# Predictions of a model fitted to DFT for materials that may not exist (not first-principles results)

a-Si0.6Hf0.4O2/GaAs gate stack
functional: ML-r²SCAN with hybrid band edges
remark: a learned potential made the glass; this method failed a lab check
electron barrier: 3.11 eV

amorphous Ho0.7Si0.3O1.65 on 4H-SiC
functional: ML-r²SCAN with hybrid band edges
remark: a learned potential made the glass; this method failed a lab check; 4f levels left out
electron barrier: 1.02 eV

amorphous Dy0.8Si0.2O1.6 on Ge7Sn
functional: ML-r²SCAN with hybrid band edges
remark: a learned potential made the glass; this method failed a lab check; 4f levels left out
electron barrier: 3.30 eV

a-In0.7Hf0.3O1.65/4H-SiC gate stack
functional: ML-r²SCAN with hybrid band edges
remark: a learned potential made the glass; this method failed a lab check
electron barrier: -1.65 eV

amorphous Al2O3 on InGaP2
functional: ML-r²SCAN with hybrid band edges
remark: a learned potential made the glass; this method failed a lab check
electron barrier: 2.26 eV

a-Dy0.8Pa0.2O1.46N0.16/GaN gate stack
functional: ML-r²SCAN with hybrid band edges
remark: a learned potential made the glass; this method failed a lab check; 4f levels left out
electron barrier: 1.39 eV

a-Y0.9Si0.1O1.33N0.15/Si gate stack
functional: ML-r²SCAN with hybrid band edges
remark: a learned potential made the glass; this method failed a lab check
electron barrier: 1.65 eV

a-Zr0.6Mg0.4O1.6/monolayer WS2 gate stack
functional: ML-r²SCAN with hybrid band edges
remark: a learned potential made the glass; this method failed a lab check
electron barrier: 2.25 eV

amorphous Si0.7Ge0.3O2 on 4H-SiC
functional: ML-r²SCAN with hybrid band edges
remark: a learned potential made the glass; this method failed a lab check
electron barrier: 1.92 eV

amorphous Ca0.5Ta0.5O1.5N0.17 on GaN
functional: ML-r²SCAN with hybrid band edges
remark: a learned potential made the glass; this method failed a lab check
electron barrier: 1.63 eV

a-SiZnO4/monolayer WS2 gate stack
functional: ML-r²SCAN with hybrid band edges
remark: a learned potential made the glass; this method failed a lab check
electron barrier: 1.20 eV

amorphous Zr0.7Ti0.3O2 on GaN
functional: ML-r²SCAN with hybrid band edges
remark: a learned potential made the glass; this method failed a lab check
electron barrier: 0.99 eV

a-Y0.6Nb0.4O1.9/monolayer WS2 gate stack
functional: ML-r²SCAN with hybrid band edges
remark: a learned potential made the glass; this method failed a lab check
electron barrier: 1.62 eV

a-Mg0.6La0.4O1.2/4H-SiC gate stack
functional: ML-r²SCAN with hybrid band edges
remark: a learned potential made the glass; this method failed a lab check
electron barrier: 0.14 eV

amorphous Sn0.6Ta0.4O2.2 on GaN
functional: ML-r²SCAN with hybrid band edges
remark: a learned potential made the glass; this method failed a lab check
electron barrier: 0.03 eV

a-Pr0.9Ge0.1O1.13N0.28/GaN gate stack
functional: ML-r²SCAN with hybrid band edges
remark: a learned potential made the glass; this method failed a lab check; 4f levels left out
electron barrier: 1.00 eV

a-Mg0.8Nb0.2O1.11N0.12/GaN gate stack
functional: ML-r²SCAN with hybrid band edges
remark: a learned potential made the glass; this method failed a lab check
electron barrier: 1.02 eV

a-Sc0.6Nd0.4O1.5/GaN gate stack
functional: ML-r²SCAN with hybrid band edges
remark: a learned potential made the glass; this method failed a lab check; 4f levels left out
electron barrier: 1.61 eV

a-Ca0.5Ta0.5O1.5N0.17/monolayer WSe2 gate stack
functional: ML-r²SCAN with hybrid band edges
remark: a learned potential made the glass; this method failed a lab check
electron barrier: 1.86 eV

amorphous Zr0.9Ta0.1O2.05 on Si
functional: ML-r²SCAN with hybrid band edges
remark: a learned potential made the glass; this method failed a lab check
electron barrier: 1.03 eV

amorphous Si0.6Mg0.4O1.37N0.15 on GaN
functional: ML-r²SCAN with hybrid band edges
remark: a learned potential made the glass; this method failed a lab check
electron barrier: 3.06 eV

a-Ti0.8In0.2O1.63N0.18/monolayer MoS2 gate stack
functional: ML-r²SCAN with hybrid band edges
remark: a learned potential made the glass; this method failed a lab check
electron barrier: 0.54 eV

a-As0.7Dy0.3O2.2/4H-SiC gate stack
functional: ML-r²SCAN with hybrid band edges
remark: a learned potential made the glass; this method failed a lab check; 4f levels left out
electron barrier: 0.63 eV

a-YO1.29N0.14/monolayer WSe2 gate stack
functional: ML-r²SCAN with hybrid band edges
remark: a learned potential made the glass; this method failed a lab check
electron barrier: 2.61 eV